These calculated values have been blurred a little, so none is exact.

Note that the approximate HSE06+SOC conduction band lineup (second layer measured from the first layer) for the junction between Sn₀.₀₆₂₅Ge₀.₉₃₇₅ and ZnSe, coherently strained to (110)-oriented Ge (remark: this method failed a lab check: barrier for electrons) is -0.10 eV.
With exchange and correlation described by approximate HSE06+SOC, the conduction band lineup (second layer measured from the first layer) for the junction between InAs and Ga₀.₁₈₇₅In₀.₈₁₂₅As, coherently strained to (001)-oriented InAs is about -0.19 eV.
Approximate dielectric-dependent hybrid+SOC puts the conduction band lineup (second layer measured from the first layer) for the junction between LaLu₀.₇₅Sc₀.₂₅O₃ and SrSnO₃, coherently strained to (001)-oriented SrSnO₃ (remark: this method failed a lab check: barrier for electrons) at -2.9 eV.
Turning to the junction between AlSb₀.₁₈₇₅As₀.₈₁₂₅ and Al₀.₆₂₅In₀.₃₇₅As, coherently strained to (001)-oriented InP, the approximate HSE06+SOC conduction band lineup (second layer measured from the first layer) amounts to 0.17 eV.
In the approximate HSE06+SOC description of ZnTe/Zn0.25Cd0.75Se on ZnTe(001), the conduction band lineup (second layer measured from the first layer) is about -1.2 eV.
Applied to the junction between GaP₀.₈₇₅As₀.₁₂₅ and In₀.₃₇₅Al₀.₂₅Ga₀.₃₇₅P, coherently strained to (110)-oriented GaAs, approximate HSE06+SOC gives the conduction band lineup (second layer measured from the first layer) as 0.29 eV.
The approximate HSE06+SOC data give the conduction band lineup (second layer measured from the first layer) for AlAs0.375Sb0.625/Al0.75Ga0.25As0.4375Sb0.5625 on InP(001) as 0.1 eV.
This section concerns Ge/Zn0.6875Cd0.3125S0.875Te0.125 on Ge(110) (remark: this method failed a lab check: barrier for electrons), whose conduction band lineup (second layer measured from the first layer) in approximate HSE06+SOC is -0.31 eV.
